Neural-network predictions for possibly hypothetical materials

| Compound | Symmetry | Case | Theory | Lattice thermal conductivity κl in the absence of isotopic disorder [W/m·K] |
|---|---|---|---|---|
| orthorhombic FeO5Te2 | Pna21 | 300 K | ML-r2SCAN+U | 1.91 |